A machine-learned model estimated all of the following values to approximate the stated functional; they are not calculations or measurements. Some random noise has been added.

With the ML-estimated r2SCAN+rVV10 functional, the relaxed separation work for K(110) on Ni2Si(100) with Mg at 2.50 monolayer coverage between them (remark: this method has passed no lab check, and failed one on pairs that react) works out to 0.67 J m-2.
Property: relaxed separation work; system: the Pb(001)/NiSi(011) stack with 1/2 ML of H between the layers (remark: this method has passed no lab check, and failed one on pairs that react); ML-estimated r2SCAN+rVV10 value: 1.2 J m-2.
In this work, the bulk-to-interface transfer energy (dopant energy at the best interface site minus that in the semiconductor) for an interstitial Cl atom at an interface site in the a-Sc0.6La0.4O1.5/Si(100) stack (remark: an idealized interface; a learned potential made the glass) at the ML-estimated r2SCAN meta-GGA level is -4.3 eV.
The ML-estimated HSE06 hybrid DFT functional places the interstitial trapping energy (energy before capture minus energy after, neutral charge states throughout) for the TeV cluster in diamond-cubic Ge after capturing one Pd atom in an interstitial position at about 2.8 eV.
For Se substituting for Si at the interface between ScRh3 and Si(100) (remark: an idealized interface), ML-estimated r2SCAN meta-GGA gives the segregation energy per atom (most stable interface position minus a position inside the semiconductor) as about -1.7 eV.
As for Cu(111) deposited over 0.15 ML of Al on Hf-terminated HfB2(0001) (remark: this method has passed no lab check, and failed one on pairs that react), the work of separation (relaxed separated slabs minus the joined interface, per unit area, with the impurity on its preferred side) with ML-estimated r2SCAN+rVV10 comes out at 4.0 J m-2.
Density functional theory with ML-estimated r2SCAN meta-GGA puts the interface segregation energy (lowest-energy interface site minus semiconductor bulk site) for one vanadium atom in an interstitial position located at the Si(100)/a-Sc0.6La0.4O1.5 boundary (remark: an idealized interface; a learned potential made the glass) at about -2.5 eV.
The ML-estimated r2SCAN meta-GGA prediction for the relaxed separation energy per unit area of an interface holding 0.92 ML of S between In(101) and YF3(111) (remark: not checked against measurements) is 0.4 J m-2.
What does ML-estimated HSE06 hybrid DFT give for the binding energy Eb (positive means attraction) for neutral pair from neutral constituents of Co(Si)-Ga(Si) in zinc-blende Si0.5Ge0.5 (F-43m, #216, ordered alloy structure)? 0.6 eV.
What does ML-estimated HSE06 hybrid DFT give for the defect-defect binding energy of a complex of an added Li atom on top of the layer and Pt at a site normally held by W at nearest-neighbour separation in 1L WSe2 (remark: all defects neutral)? 1.6 eV.
